{"formula": "Rb3CsIrO4", "sg": "C2/c", "case": "at 300 K", "xc": "ML-r²SCAN", "median relaxation time τ of the heat carriers [ps]": 4.6}
{"formula": "Ba6TiO10", "sg": "P63/mmc", "case": "at 300 K", "xc": "ML-r²SCAN", "median relaxation time τ of the heat carriers [ps]": 4.6}